These calculated values have been blurred a little, so none is exact.

Based on approximate r²SCAN, the lowest obtained energy ΔE_min at 4.52 Å defect spacing and charge 0, measured from the closest-pair configuration for a F–Al defect pair (F_O–Al_Ti) in rutile TiO2 (P42/mnm, no. 136) (remark: sensitive to the host's soft mode) is estimated at 0.1 eV.
For a P–P defect pair (P_Se–P_Se) in 2H-WSe2 (remark: P_Se–P_Se(-2) has its parts in two layers), we find the approximate HSE06 association energy for Fermi energy at the conduction band edge (energy released on pairing) to be about 0.07 eV.
The approximate r²SCAN value of the metastable E(0/1−) - E_VBM for O incorporated on the N sublattice in β-Si3N4 (remark: the host may rearrange around O_N(-1)) is about 2.95 eV.
The approximate r²SCAN+rVV10 with HSE06 band edges conduction band offset E_c(PtTeSe) − E_c(ZrSe2) for the PtTeSe/ZrSe2 vdW heterojunction is 0.41 eV.
The approximate r²SCAN number for the E(1+/0) - E_VBM of a C–Al defect pair (C_B–Al_B) in h-BN is 3.98 eV.
The short answer is that the approximate r²SCAN association energy for Sn_Si⁰ + K_i¹⁻ -> (Sn_Si–K_i)¹⁻ (energy released on pairing) for a K–Sn defect pair (K_i–Sn_Si) in low quartz (SiO2) (remark: the host may rearrange around Sn_Si–K_i(-1); the host may rearrange around K_i(-1)) is 4.7 eV.
Result for a N–C defect pair (N_C–C_Si) in 3C-SiC, approximate HSE06 level, E_CBM - E(1+/0): 0.1 eV.
